Estimated by a model fitted to DFT

ML-estimated r2SCAN+rVV10 predicts that the R-3m CuRhO2 (10-11)/Pnma CuSbS2 (001) interface has an interface separation energy of 1.24 J m⁻².
ML-estimated r2SCAN+rVV10 gives the P4/mmm TiAl (101)/Fm-3m Pt (100) interface an interface separation energy of 5.8 J m⁻².
ML-estimated r2SCAN+rVV10 gives the Pnma LaRhO3 (001)/I4mm BaSrTi2O6 (100) [perovskite (110)] interface an interface separation energy of 2.83 J m⁻².
ML-estimated r2SCAN+rVV10 gives the Fd-3m NdPt2 (111)/P63/mmc BaNiO3 (10-10) interface (remark: this method failed a lab check: work of separation) an interface separation energy of 3.41 J m⁻².
ML-estimated r2SCAN+rVV10 predicts that the Fm-3m Al (111)/Fm-3m K2O (111) interface (remark: this method failed a lab check: work of separation) has an interface separation energy of 0.39 J m⁻².
ML-estimated r2SCAN+rVV10 predicts that P21/c Ba2TiO4(10-1) on I-42m Zr3GeO8(001) has an interface separation energy of 1.52 J m⁻².
ML-estimated r2SCAN+rVV10 gives Ag (001) in contact with YB6 (111) (remark: this method has passed no lab check, and failed one on pairs that react) a work of interfacial separation per unit area of 1.45 J m⁻².
ML-estimated r2SCAN+rVV10 gives the P21/m MoTe2 (001)/Im-3m W (100) interface an interface separation energy of 2.15 J m⁻².
ML-estimated r2SCAN+rVV10 gives P6/mmm NdGa2(0001) on P-6m2 ZrTe(10-11) an interface separation energy of 2.26 J m⁻².
ML-estimated r2SCAN+rVV10 predicts that the Im-3m Ta (100)/I41/amd TbVO4 (110) interface (remark: this method failed a lab check: work of separation) has an interface separation energy of 2.45 J m⁻².
ML-estimated r2SCAN+rVV10 gives P63/mmc SrIn2P2(0001) on Fm-3m SrF2(111) an interface separation energy of 0.36 J m⁻².
ML-estimated r2SCAN+rVV10 predicts that the F-43m AlP (100)/R-3m NaInS2 (10-14) interface has an interface separation energy of 1.07 J m⁻².
ML-estimated r2SCAN+rVV10 gives Cmcm CaSO4(010) on R-3m B(01-12) an interface separation energy of 0.94 J m⁻².
ML-estimated r2SCAN+rVV10 predicts that P63/mmc Tc(0001) on R-3 La4Ti3O12(01-12) (remark: this method failed a lab check: work of separation) has an interface separation energy of 1.36 J m⁻².
ML-estimated r2SCAN+rVV10 predicts that Fm-3m ScS(100) on Pm-3n V3Sn(100) has an interface separation energy of 1.74 J m⁻².
ML-estimated r2SCAN+rVV10 predicts that the Fm-3m Cu (110)/Fd-3m Si (110) interface (remark: this method failed a lab check: work of separation) has an interface separation energy of 2.94 J m⁻².
ML-estimated r2SCAN+rVV10 gives the Fd-3m SrPd2 (110)/P-62m TaN (10-11) interface an interface separation energy of 2.52 J m⁻².
ML-estimated r2SCAN+rVV10 predicts that the Pm-3m YZn (100)/P21/c Ba3As14 (011) interface (remark: this method failed a lab check: work of separation) has an interface separation energy of 1.63 J m⁻².
ML-estimated r2SCAN+rVV10 predicts that I4/mcm Zr2Ni(101) on P42/mnm RuO2(110) has an interface separation energy of 5.72 J m⁻².
ML-estimated r2SCAN+rVV10 gives the P42/mnm IrO2 (110)/P4/mmm PdHg (110) interface an interface separation energy of 1.57 J m⁻².
ML-estimated r2SCAN+rVV10 predicts that the I4/mmm Pr2O2Te (101)/R-3m KErS2 (0001) interface has an interface separation energy of 1.08 J m⁻².
ML-estimated r2SCAN+rVV10 gives the Pm-3m TiIr3 (111)/Pnma SrCaGe (001) interface (remark: this method failed a lab check: work of separation) an interface separation energy of 2.46 J m⁻².
ML-estimated r2SCAN+rVV10 gives the P4/mmm PdHg (101)/Cmcm YGe3 (021) interface an interface separation energy of 2.09 J m⁻².
ML-estimated r2SCAN+rVV10 predicts that the P-3m1 TiS2 (0001)/Pnma BaH2 (001) interface has an interface separation energy of 0.59 J m⁻².
ML-estimated r2SCAN+rVV10 gives the Fm-3m Pt (100)/R-3m RbDyO2 (10-11) interface (remark: this method failed a lab check: work of separation) an interface separation energy of 0.76 J m⁻².
ML-estimated r2SCAN+rVV10 gives the Pm-3m TbMg (111)/Fm-3m SnTe (100) interface (remark: this method failed a lab check: work of separation) an interface separation energy of 2.24 J m⁻².
ML-estimated r2SCAN+rVV10 gives the Cmcm TiSi2 (021)/P213 CoSi (110) interface an interface separation energy of 2.72 J m⁻².
ML-estimated r2SCAN+rVV10 gives the P6/mmm LaGa2 (10-12)/I41/amd Mo2N (001) interface an interface separation energy of 2.59 J m⁻².
ML-estimated r2SCAN+rVV10 predicts that the Pm-3m MgAg (110)/I-42d ZnSnSb2 (110) interface (remark: this method failed a lab check: work of separation) has an interface separation energy of 1.23 J m⁻².
ML-estimated r2SCAN+rVV10 gives P42/mnm TaO2(100) on I41/a SrAu2O4(110) (remark: this method failed a lab check: work of separation) an interface separation energy of 3.03 J m⁻².
ML-estimated r2SCAN+rVV10 gives the Pm-3m BaNbO3 (100)/F-43m GaAs (100) interface (remark: this method failed a lab check: work of separation) an interface separation energy of 1.47 J m⁻².
ML-estimated r2SCAN+rVV10 gives R32 Ni3S2(10-11) on I4/mmm Ba4As2O(001) (remark: this method failed a lab check: work of separation) an interface separation energy of 0.87 J m⁻².